Q: What does ML-r2SCAN+rVV10 with HSE06 band edges give for I4/mmm TiAl3(112) on Cmcm CaSO4(001) (remark: this method failed a lab check)?
A: The electron barrier is 3.07 eV.

Q: What does ML-r2SCAN+rVV10 with HSE06 band edges give for Fm-3m Ag(111) on R-3c In5Cl9(01-12) (remark: this method failed a lab check)?
A: The electron barrier is 0.73 eV.

Task: estimate the ML-r2SCAN+rVV10 with HSE06 band edges result for the cubic PrB6(111)/cubic CdF2(111) interface (remark: this method failed a lab check; 4f levels left out).
Answer: electron barrier 0.13 eV

Task: estimate the ML-r2SCAN+rVV10 with HSE06 band edges result for the ζ-Fe2N-type W2C(010)/monoclinic ScAl3N4(010) [wurtzite (11-20)] interface (remark: this method failed a lab check).
Answer: electron barrier 2.08 eV

Task: estimate the ML-r2SCAN+rVV10 with HSE06 band edges result for P63/mcm Ta5N6(10-10) on Pmc21 AlGaN2(010) [wurtzite (10-10)] (remark: this method failed a lab check).
Answer: electron barrier 1.75 eV

Task: estimate the ML-r2SCAN+rVV10 with HSE06 band edges result for Cmcm ZrSi2(010) on I41/a CaWO4(001) (remark: this method failed a lab check).
Answer: electron barrier 0.79 eV

Task: estimate the ML-r2SCAN+rVV10 with HSE06 band edges result for the trigonal Sc2C(0001)/B1 MgO(100) interface (remark: this method failed a lab check).
Answer: electron barrier 1.95 eV

Task: estimate the ML-r2SCAN+rVV10 with HSE06 band edges result for the B2 NdCd(111)/orthorhombic BaCO3(100) interface (remark: this method failed a lab check; 4f levels left out).
Answer: electron barrier 1.33 eV